Estimates, from a fitted model

ML-estimated enthalpy of formation [eV/atom]:
V₀.₁₅Cr₁.₈₁Se₃ = -0.71
Ba₄Cl₁₄Co₃ = -2.13
W₀.₈V₀.₂ = -0.06
Sr₂MnO₀.₉Cl₃.₁ = -2.56
Cl₄CuK₂ = -1.65
Cl₃Nb (R3̄) = -1.51
MnH2Se2 = -0.38
O₁₁P₆ = -2.15
O₆OsSb₆Sr₁₃ = -1.92
F₄H₃Na = -2.04
Gd₂Pt₂Se₇ = -1.10
Co₂InO = -0.60
CsN₇Ta₄ = -1.07
MoZnSe4 = -0.49
Cl₆Li₂Sn = -1.59
HfK = 0.19
Cu₂MnSe₃ = -0.38
Si₃Y = -0.43
BaCa₂F₁₄Si₂ = -3.90
BeF₆NaSc = -3.76
Cl₄InK = -1.67
CoI3 = -0.26
Ag₀.₅₅₂Tl₀.₃₆₈Ni₂.₀₇S₄ = -0.36
HoAsSe = -1.57
Hf₃K₄O₁₄ = -2.10
C₄N₄Ru = 0.34
F₂Hf = -3.06
BaLu₂O₄ = -3.64
PtAu3 (Fm-3m) = 0.02
BiGe3 = 0.04
Ge₅Hf₆ = -0.79
Ba₁₄Si₁₉ (R3̄c) = -0.51